Estimates, from a fitted model

Columns: ML-estimated lattice constant a [angstroms]; ML-estimated highest optical phonon frequency [cm⁻¹]
Na7O (P-6m2): 5.810 270
F12Hf3Na2O (R-3m): 6.64 640
Er0.81Nd0.19VO4 (I41/amd): 7.26 900
Ba2NAg1.054Li0.8Se2O2 (I4/mmm): 4.729 870
Ce3Ni3Pt (Fd-3m): 10.94 230
ClCoCs2O2 (Fm-3m): 6.57 670
Sc5Tl6O15F3 (P63/m): 7.11 680
Co2NPt (Fm-3m): 3.884 510
Sr8Tl10Zn (P4/nnc): 8.97 130
HgGaBO3F2 (P63/m): 5.241 1300
AuCrTi6 (Pm-3m): 4.898 320
Mg3Fe4Si3SeO12 (P-43n): 8.95 950
Cd0.985Mn0.015S (Fm-3m): 5.307 180
Er2CF2 (P-3m1): 3.638 540
Lu0.9Fe5.99Si0.01Sn6 (P6/mmm): 5.509 280
B2Ba3NiO (Fd-3m): 10.28 720
TlO3 (R-3c): 6.90 890
LaNb0.1Os0.9Ge3 (P63/mmc): 6.40 280
GaO6SbTi (P42/mnm): 4.627 840
Ce4InS9Sb (P41212): 9.78 340
Ba9Mg38 (P63/mmc): 7.47 260
RhB2 (I4/mcm): 3.488 840
AgPbS2 (F-43m): 6.072 260
Os0.9Cu0.1 (P63/mmc): 3.731 240